Learned estimates of DFT results:

When the (10-11) surface of SrCa2P2 in P-3m1 is calculated with ML-r²SCAN, the VBM depth below vacuum is 3.43 eV.
We ran ML-r²SCAN on neutral V_O in Zn2Ga2O5 in P-1 (under oxygen-rich conditions) and found that its E_f is 4.13 eV.
When CaBe2Ge2-type NdNi2As2 is calculated with ML-r²SCAN, the plasma energy ħω_p is 3.84 eV.
We ran ML-r2SCAN+rVV10 on bismuth oxysulphide (Bi2O2S) in I4/mmm and found that its mh is 0.77 m₀.
When the (0001) NaAlS2 surface in R-3m (from the bulk band edges) is calculated with ML-r²SCAN, the VBM depth below vacuum is 2.66 eV.
We ran an ML model of a dielectric-dependent hybrid with spin–orbit coupling on strontium titanate/BaTi0.75Zr0.25O3 on a (001) NdScO3 substrate (remark: this method failed a lab check) and found that its ΔEv (first layer relative to the second layer) is 0.33 eV.
When the interface between amorphous neodymium oxide and indium phosphide is calculated with ML-r2SCAN with hybrid band edges (remark: a learned potential made the glass; this method failed a lab check; 4f levels left out), the conduction band offset (CBO, the insulator relative to the semiconductor) is 2.20 eV.
We ran ML-r²SCAN on the (100) surface of CaGa2TeO6 in C2/c (from the bulk band edges) and found that its VBM depth below vacuum is 5.86 eV.